Machine-learning estimates, not calculations

At the estimated r²SCAN level, N interstitial migration in zircon-type HfO4Si (singly negative) shows a migration barrier of 1.21 eV.
According to estimated r²SCAN, C interstitial migration in diamond-cubic Ge (doubly negative) has a migration barrier of 0.58 eV.
At the surrogate HSE level, the H–vacancy pair moving on the Si sublattice in 4H-CSi (singly positive) shows a migration barrier of 4.54 eV.
According to ML-r²SCAN, Mn migration by the vacancy mechanism in TaN [P-6m2] (WC-type, on N's site, paired with a vacancy of N) has a migration barrier of 4.8 eV.